Calculated results with some random noise added

Within approximate DFT-HSE06, a F-for-O substitution next to a Ti-for-Hf substitution in ordered Hf0.5Zr0.5O2 [Pc] (compositionally ordered alloy) is found to have a binding energy (positive if they attract) (F_O(+1) + Ti_Hf(+1) → F_O–Ti_Hf(+2)) of -0.35 eV.

Within approximate DFT-r2SCAN, Pt interstitial migration in aluminium oxide (Al2O3) [R-3c] (corundum, q = +2, unpaired electrons: 2) (remark: If the spin changes on the way, to 0 unpaired electrons, the barrier in r2SCAN could be as low as 1.50 eV; If the spin changes on the way, to 0 unpaired electrons, the barrier in HSE06 could be as low as 1.47 eV) is found to have a migration barrier (in all three dimensions) of 2.66 eV.

Within approximate DFT-HSE06, a missing S atom next to a missing W atom in tungstenite (tungsten disulphide) [P6_3/mmc] (remark: a lower state of v_S–v_W(-1) may be missing) is found to have a transition level above valence band (0/-1) of -0.11 eV.

An Al-for-Ga substitution next to a missing Ga atom in gallium(III) nitride (GaN) was studied in approximate DFT-HSE06, where its binding energy (positive if they attract) (Al_Ga(0) + v_Ga(+1) → Al_Ga–v_Ga(+1)) equals 0.14 eV.

Within approximate DFT-HSE06, an Al-for-Ga substitution next to a Hf-for-In substitution in IGZO (InGaZnO4) [P2/m] (compositionally ordered alloy) is found to have a binding energy (positive if they attract) (Al_Ga(0) + Hf_In(+1) → Al_Ga–Hf_In(+1)) of 0.25 eV.

Within approximate DFT-HSE06, a Mg-for-Hf substitution next to a Si-for-Hf substitution in monoclinic hafnium dioxide [P2_1/c] (remark: some electrons of Mg_Hf–Si_Hf(-4) may be the host's own; Mg_Hf–Si_Hf(-4) may not be converged; some electrons of Si_Hf(-2) may be the host's own) is found to have a binding energy (positive if they attract) (Fermi level at the conduction band's bottom) of -0.67 eV.

S migration by the interstitial mechanism in GeO2 [P3121] (α-quartz, charge +2) was studied in approximate DFT-HSE06, where its migration barrier (in all three dimensions) equals 1.01 eV.

Within approximate DFT-r2SCAN, Zr migration by the interstitial mechanism in GaSb [F-43m] (zinc-blende, charge +1, unpaired electrons: 3) (remark: If the spin changes on the way, to 1 unpaired electrons, the barrier in r2SCAN could be as low as 1.47 eV) is found to have a migration barrier (in all three dimensions) of 1.99 eV.